| crystal | theory | remark | predicted band gap energy by the Tauc method [eV] |
|---|---|---|---|
| amorphous Nb75W15La10 oxide | ML-r2SCAN with HSE06's shift | a learned potential made the glass; this method failed a lab check | 4.1 |
| melt-quenched amorphous SrTe (atomic ratio Sr:Te = 17:83) | ML-r2SCAN with HSE06's shift | a learned potential made the glass; this method failed a lab check | 0.8 |
| melt-quenched amorphous Zr–Nb–O (21.5 at.% Zr, 10.1 at.% Nb and 68.4 at.% O) | ML-r2SCAN with HSE06's shift | a learned potential made the glass; this method failed a lab check | 4.4 |
| amorphous La44Al31Zr18Fe7 oxide | ML-r2SCAN with HSE06's shift | a learned potential made the glass; this method failed a lab check | 4.9 |
| melt-quenched amorphous SbTeSe (atomic ratio Sb:Te:Se = 31:48:21) | ML-r2SCAN with HSE06's shift | a learned potential made the glass; this method failed a lab check | 0.7 |
| melt-quenched amorphous Mg–La–Si–O (25.8 at.% Mg, 15.1 at.% La, 3.6 at.% Si and 55.6 at.% O) | ML-r2SCAN with HSE06's shift | a learned potential made the glass; this method failed a lab check | 5.2 |
| melt-quenched amorphous Zr–Te–W–O (18.7 at.% Zr, 10.3 at.% Te, 3.2 at.% W and 67.7 at.% O) | ML-r2SCAN with HSE06's shift | a learned potential made the glass; this method failed a lab check | 4.0 |
| melt-quenched amorphous Hf–W–O (25.4 at.% Hf, 6 at.% W and 68.7 at.% O) | ML-r2SCAN with HSE06's shift | a learned potential made the glass; this method failed a lab check | 4.2 |
| amorphous Bi52Si35Mg13 oxide | ML-r2SCAN with HSE06's shift | a learned potential made the glass; this method failed a lab check | 3.8 |
| melt-quenched amorphous Zr–Ta–Hf–O (25.2 at.% Zr, 3.9 at.% Ta, 3.6 at.% Hf and 67.3 at.% O) | ML-r2SCAN with HSE06's shift | a learned potential made the glass; this method failed a lab check | 5.0 |
| melt-quenched amorphous Hf–Lu–O–N (24.5 at.% Hf, 15 at.% Lu, 38.7 at.% O and 21.8 at.% N) | ML-r2SCAN with HSE06's shift | a learned potential made the glass; this method failed a lab check | 3.5 |
| a-AgGe (atomic ratio Ag:Ge = 79:21) | ML-r2SCAN with HSE06's shift | a learned potential made the glass; this method failed a lab check | 1.8 |
| melt-quenched amorphous HfGaAsTe (atomic ratio Hf:Ga:As:Te = 15:9:33:43) | ML-r2SCAN with HSE06's shift | a learned potential made the glass; this method failed a lab check | 1.0 |
| melt-quenched amorphous MgAsS (atomic ratio Mg:As:S = 33:38:29) | ML-r2SCAN with HSE06's shift | a learned potential made the glass; this method failed a lab check | 2.1 |
| melt-quenched amorphous Hf–Pb–Si–O (27.9 at.% Hf, 4.5 at.% Pb, 2.4 at.% Si and 65.2 at.% O) | ML-r2SCAN with HSE06's shift | a learned potential made the glass; this method failed a lab check | 4.5 |
| melt-quenched amorphous Hf–Y–O (26.1 at.% Hf, 8.7 at.% Y and 65.2 at.% O) | ML-r2SCAN with HSE06's shift | a learned potential made the glass; this method failed a lab check | 5.5 |